Estimated by a model fitted to DFT

wurtzite AlN, substitutional Ca on the Al site with Sc at a site normally held by Al as its nearest neighbour by surrogate HSE06 → fixed-charge binding energy (q = +1) 0.06 eV